Estimated by a model fitted to DFT

trigonal boria-structured B2O3(01−11) with a Pt(111) overlayer by surrogate r2SCAN+rVV10 (remark: this method failed a lab check: a work of adhesion's change between two substrates) => work of separation 0.4 J/m^2
hexagonal InGaO3(11-20) with a defect chalcopyrite ZnAl2Te4(100) overlayer by surrogate r2SCAN+rVV10 => work of separation 0.6 J/m^2
trigonal MgBe2N2(0001) with a C40 NbGe2(0001) overlayer by surrogate r2SCAN+rVV10 (remark: this method failed a lab check: work of separation) => work of separation 1.4 J/m^2
fcc Au(110) with a cubic RuAl(100) overlayer by surrogate r2SCAN+rVV10 => work of separation 3.4 J/m^2
orthorhombic CaAg(001) with a cubic TiRu(100) overlayer by surrogate r2SCAN+rVV10 => work of separation 2.6 J/m^2
Cmc21 WP2(021) on I4/m Hf5Te4(110) by surrogate r2SCAN+rVV10 => work of separation 1.3 J/m^2
cubic LaTe(100) with a hexagonal Nb2AlC(0001) overlayer by surrogate r2SCAN+rVV10 => work of separation 2.1 J/m^2
Fm-3m ZrN(100) on P6322 Ni3N(0001) by surrogate r2SCAN+rVV10 => work of separation 3.2 J/m^2